Calculated results with some random noise added

ordered Hf₀.₅Zr₀.₅O₂ [Pc, monoclinic], F_O-La_Hf pair, alloy in an ordered configuration by approximate HSE06 hybrid DFT -> binding energy (positive if they attract) (F_O(-1) + La_Hf(-1) → F_O–La_Hf(-2)) 0.47 eV
diamond cubic Si [Fd-3m], interstitial H next to interstitial H by approximate HSE06 hybrid DFT -> binding energy (positive if they attract) (between neutral defects) 1.95 eV
hexagonal gallium mononitride, C_Ga-S_N pair by approximate HSE06 hybrid DFT -> binding energy (positive if they attract) (C_Ga(+1) + S_N(+1) → C_Ga–S_N(+2)) 0.47 eV
hafnon (hafnium(IV) silicate), Ti_Hf-Y_Hf pair by approximate HSE06 hybrid DFT -> binding energy (positive if they attract) (Fermi level at the conduction band's bottom) -0.9 eV
diamond-cubic germanium [Fd3̄m, cubic], C_Ge-Hᵢ pair by approximate HSE06 hybrid DFT -> binding energy (positive if they attract) (Fermi level at the conduction band's bottom) 1.37 eV
diamond (carbon), Be_C-Hᵢ pair by approximate HSE06 hybrid DFT -> binding energy (positive if they attract) (Be_C(-1) + H_i(+1) → Be_C–H_i(0)) 3.39 eV
wurtzite aluminium nitride [P6₃mc, hexagonal], B_Al-C_N pair by approximate HSE06 hybrid DFT -> binding energy (positive if they attract) (B_Al(0) + C_N(0) → B_Al–C_N(0)) 0.27 eV
α-Al2O3 [R-3c], F on O's site next to Mg on Al's site by approximate HSE06 hybrid DFT -> binding energy (positive if they attract) (F_O(-1) + Mg_Al(-1) → F_O–Mg_Al(-2)) -0.15 eV